Rough figures, taken from calculations and perturbed at random.

If you need the segregation energy (from the interior of Si) for Bi in place of Ge or Si at the interface of Si0.75Ge0.25 on Si(110) (1.19×10¹⁴ per cm²) (remark: the alloy is an ordered stand-in), approximate HSE gives about 0.02 eV.
Question: For Mg_Ge or Mg_Si at the Ge/Si(111) interface (at a coverage of 1.95 × 10¹⁴ atoms cm⁻²), what is the segregation energy (from the interior of Si) in approximate HSE? Answer: -0.90 eV.
Question: For S_As or S_P at the In0.5Ga0.5As/InP(001) interface (at a coverage of 0.72 × 10¹⁴ atoms cm⁻²), what is the segregation energy (from the interior of In0.5Ga0.5As) in approximate r²SCAN? Answer: -0.03 eV.
When Be_Ga or Be_In at the In0.5Ga0.5As/InP(001) interface (at a coverage of 0.72 × 10¹⁴ atoms cm⁻²) is treated with approximate r²SCAN, the segregation energy (from the interior of In0.5Ga0.5As) is -0.1 eV.
Q: What is the approximate HSE segregation energy (from the interior of Si) for Tl in place of Ge or Si at the interface of Si0.75Ge0.25 on Si(110) (1.19×10¹⁴ per cm²) (remark: the alloy is an ordered stand-in)? A: about -0.11 eV.
Approximate HSE segregation energy (from the interior of InP) for Ge_Al or Ge_In at the In0.5Al0.5As/InP(001) interface (at a coverage of 1.43 × 10¹⁴ atoms cm⁻²): -0.1 eV.
Approximate r²SCAN predicts the segregation energy (from the interior of Ge) for C in place of Ge or Si at the interface of Ge on Si(111) (1.95×10¹⁴ per cm²) to be about -0.25 eV.
With the approximate r²SCAN functional, the segregation energy (from the interior of In0.5Ga0.5P) for the hydrogen interstitial at the interface between In0.5Ga0.5P and the GaAs(001) substrate (at a coverage of 1.56 × 10¹⁴ atoms cm⁻²) works out to about 0.07 eV.
Our approximate HSE estimate of the segregation energy (from the interior of Al0.25Ga0.75N) for Cd_Al or Cd_Ga at the Al0.25Ga0.75N/GaN(0001) interface (at a coverage of 2.85 × 10¹⁴ atoms cm⁻²) is 0.01 eV.
System: O_i at the Ge/Si(111) heterointerface (at a coverage of 1.95 × 10¹⁴ atoms cm⁻²); functional: approximate HSE; segregation energy (from the interior of Si): 0.0 eV.
